Output of a DFT surrogate for real and hypothetical materials (not simulated directly)

We ran ML-r²SCAN on V12MoGe3 in #202 and found that its elastic constant (C12) is 140 GPa. We ran ML-r²SCAN on HoPd5As in #123 and found that its elastic constant (C12) is 130 GPa. When zinc iodate (Zn(IO3)2) in #19 is calculated with ML-r2SCAN+rVV10, the elastic constant (C12) is 27 GPa. We ran ML-r2SCAN+rVV10 on OsC6N4H8Cl4 in P-1 and found that its elastic constant (C12) is 11 GPa.